# Learned estimates of DFT results for known or invented materials (not calculations)

CoNiP30 (space group C222_1) by ML-r2SCAN+rVV10 => predicted min. direct gap (incl. SOC) 0.67 eV
MgCr2PtO6 (space group R3) by ML-r2SCAN+U => electron effective mass along the c axis 2.29 m_e
InNiW2O8 (space group P-1) by ML-r2SCAN shifted to the HSE06 gap => Δn (long-wavelength limit) 0.254
glassy Si0.25Te0.33Se0.11S0.31 by ML-r2SCAN+rVV10 (remark: a learned potential made the glass) => average atomic coordination 2.5
Lu6Sn3Se10S5 (space group Pc), evaluated at temperature T = 300 K by ML-DFT (r2SCAN) => frequency below which phonons contribute 50% of κL 26.6 1/cm
BaAl2(P2O7)2 (space group P-1) by ML-hybrid DFT (HSE06) => calculated density 3.45 g/cm^3
SrRu2 (space group P-3m1) by ML-DFT (r2SCAN) => imaginary part of the interband dielectric function at 0.5 eV 34.3
NaPrTe2 (space group Fd-3m) by ML-r2SCAN+rVV10 (remark: 4f moments left out) => magnetization M 0.000 Bohr magnetons per atom